Approximate values: calculated results with some random noise added.

Note that the approximate HSE06 hybrid DFT acceptor ionization energy (0/−) for C on N's site next to O on N's site in β-Si3N4 (P63/m) (remark: C_N–O_N(-1) has rearranged away from the named sites; the host may rearrange around C_N–O_N(-1)) is 4.50 eV.
In the approximate HSE06 hybrid DFT description of Cr migration by the interstitial mechanism in BN (F-43m, zinc-blende, charge +2, unpaired electrons: 2), the three-dimensional migration energy is 2.38 eV.
The approximate HSE06 hybrid DFT number for the acceptor ionization energy (0/−) of an arsenic–boron divacancy in zinc blende BAs (remark: v_As–v_B(-1) can rearrange into a lower defect; v_As–v_B can rearrange into a lower defect) is 0.76 eV.
The approximate r²SCAN+rVV10 with HSE06 band edges data give the band offset VBM(phosphorene) − VBM(TeO₂) for TeO2 on phosphorene (remark: this method failed a lab check: barrier for holes) as about 0.9 eV.
Property: ΔΦ_Bn; system: the phosphorus impurity occupying silicon site 1 in plane 5, surrounded by 4 Si, at an amorphous Ti₀.₅₀Si₀.₅₀ contact on silicon (sample 17); approximate r²SCAN (VASP, unrelaxed, k points: 2) value: -0.8 eV.
With approximate r²SCAN+rVV10 with HSE06 band edges, the band offset CBM(PbI₂) − CBM(MoSe₂) for the 2D heterostructure PbI₂/MoSe₂ is about -0.2 eV.
The (+/0) charge transition level above the VBM for a complex of substitutional fluorine on the oxygen site and a missing aluminum atom in alpha-Al₂O₃ (R3̄c) (remark: the host may rearrange around F_O–v_Al(+1)), according to approximate PBE0, is about 1.47 eV.
This section concerns Ge on (001) Si with In substitution for either Ge or Si at the interface (areal density 1.69 × 10¹⁴ cm⁻²), whose energy at the substitutional site in the second Ge atomic layer relative to the main interface site in approximate HSE06 hybrid DFT is 0.01 eV.
If you need the association energy (energy released on pairing) for neutral pair from neutral constituents for Ga on Si's site next to Sb on Si's site in diamond cubic Si (Fd-3m), approximate HSE06 hybrid DFT gives 1.55 eV.
Q: What is the approximate HSE06 + SOC segregation energy relative to the bulk for arsenic incorporated in the film on the silicon site surrounded by 7 titanium and 1 silicon atoms (site 8) in sample 1 of silicon contacted with amorphous Ti₀.₅₀Si₀.₅₀? A: about -1.28 eV.
The value we adopt for the approximate HSE06 hybrid DFT association energy (energy released on pairing) for neutral pair from neutral constituents of Al on C's site next to Be on C's site in C (Fd-3m) is 4.95 eV.
Approximate r2SCAN meta-GGA upper limit on E_mig for 3D diffusion for In migration by the vacancy mechanism in HfO2 (P21/c, monoclinic, on Hf's site, paired with a vacancy of Hf, charge -5) (remark: The guest and the vacancy have formal charges of one sign, so they may repel, and be kept together only by the definition): 4.17 eV.
The work of separation obtained with approximate r²SCAN+rVV10 for the Nb(110)/K2NiF4-type Sr₂TiO₄(001) interface (remark: this method failed a lab check: a work of adhesion's change between two substrates) is 1.5 J/m².
According to approximate r2SCAN meta-GGA, the highest saddle-point energy for solute jumps for vacancy-assisted diffusion of substitutional silver on gold sites in fcc Au equals 0.7 eV.
Question: For interstitial Na at the Si₀.₅Ge₀.₅/Ge(001) interface (areal density 0.78 × 10¹⁴ cm⁻²) (remark: the alloy is an ordered stand-in), what is the segregation energy from bulk Si₀.₅Ge₀.₅ in approximate r2SCAN meta-GGA? Answer: -0.09 eV.
Approximate r2SCAN meta-GGA | an oxygen divacancy in zircon-type HfSiO₄ | association energy (energy released on pairing) for V_O[0] + V_O[2+] → (V_O-V_O)[2+] | about 0.73 eV
The band offset CBM(SnO) − CBM(HfSeS) that approximate r²SCAN+rVV10 with HSE06 band edges assigns to SnO on HfSeS is 2.51 eV.
The ΔG_seg (bulk → GB) obtained with approximate r2SCAN meta-GGA for Hf in Ti at 700 K is about -0.30 eV.
